Machine-learning estimates, not calculations

{"formula": "bixbyite In2O3", "case": "interstitial Li next to interstitial N", "xc": "ML-estimated HSE06", "pair binding energy (Li_i(+1) + N_i(0) → Li_i–N_i(+1)) [eV]": 0.34}
{"formula": "monoclinic ZrO2", "case": "C on Zr's site next to La on Zr's site", "xc": "ML-estimated HSE06", "energy released by the reaction C_Zr(-2) + La_Zr(-1) → C_Zr–La_Zr(-3) [eV]": 0.34}
{"formula": "β-Ga2O3", "case": "Be interstitial adjacent to one Be atom in place of a host Ga atom", "xc": "ML-predicted HSE06", "binding energy (attraction positive) for Be_Ga(-1) + Be_i(+2) → Be_Ga–Be_i(+1) [eV]": 1.77}
{"formula": "monoclinic HfO2", "case": "Al in place of one Hf atom next to substitutional Fe on the Hf sublattice", "xc": "ML-HSE06", "equilibrium binding energy at mid-gap [eV]": -0.06}